These calculated values have been blurred a little, so none is exact

crystal	symmetry	system	functional	remark	result
fluorite CaF2	-	nearest-neighbour configuration of O at a site normally held by F and one H atom in an interstitial position	approximate HSE06	-	transition level for 0/-2 relative to the VBM 7.55 eV
Si-I	-	selenium on the silicon site paired with selenium replacing a silicon atom	approximate HSE06	-	energy of the +2/+1 transition above the valence band top 0.38 eV
h-BN	-	interstitial hydrogen beside magnesium at a boron site	approximate HSE06	-	transition level above valence band (0/-2) 4.01 eV
baddeleyite-type HfO2	-	F on the O sublattice and a single S atom replacing O on neighbouring sites	approximate HSE06	F_O–S_O(+5) may not be converged; a level of F_O–S_O may be missing	ε(+5/+3) − E_V 1.35 eV
monoclinic ZrO2	-	Si on the Zr site beside a C atom occupying an O site	approximate HSE06	-	location of ε(+3/+2) above the valence band edge 2.69 eV
α-quartz SiO2	-	Hf atom occupying a Si site	approximate HSE06	at or just beyond a band edge in HSE06	transition level above valence band (0/-1) 8.03 eV
4H-SiC	P63mc	As on Si's site next to a vacancy of Si	approximate HSE06	As_Si–v_Si can rearrange into a lower defect	energy of the -1/-2 transition above the valence band top 2.54 eV
wurtzite GaN	-	complex of a F interstitial and interstitial H	approximate HSE06	F_i–H_i(+2) can rearrange into a lower defect; F_i–H_i can rearrange into a lower defect	transition level above valence band (+2/+1) 0.33 eV
diamond	-	Mg atom occupying a C site	approximate HSE06	-	ε(+1/0) referenced to the valence band edge 1.5 eV
β-Ga2O3	-	nitrogen atom occupying an oxygen site beside substitutional magnesium on the gallium sublattice	approximate HSE06	Mg_Ga–N_O(+1) is lower with its parts further apart; Mg_Ga–N_O(+1) has rearranged away from the named sites; the host may rearrange around Mg_Ga–N_O(+1)	ε(+3/+1) above the valence band maximum 1.72 eV
rhombohedral LaAlO3	-	N on O's site next to Si on Al's site	approximate HSE06	N_O–Si_Al(+5) may not be converged	E(+5/+4) − E_VBM 0.03 eV
bulk 2H-MoS2	-	O at a S site paired with Ti substituting for Mo	approximate HSE06	-	transition level above valence band (-1/-2) 0.48 eV
HfZrO4	Pc	vacancy on the O sublattice immediately neighbouring an empty O lattice site, an ordered alloy	approximate HSE06	-	E(0/-2) − E_VBM 5.39 eV
cubic InP	F-43m	vacant In site	approximate HSE06	v_In can rearrange into a lower defect	-2/-3 level, VBM-referenced 1.08 eV
β-Si3N4	-	C on the N site paired with a vacancy on the N site	approximate HSE06	-	+2/0 level, VBM-referenced 1.26 eV
cubic Sc2O3	-	aluminum substituting for scandium paired with nitrogen in place of one oxygen atom	approximate HSE06	-	0/-1 level relative to the VBM 2.24 eV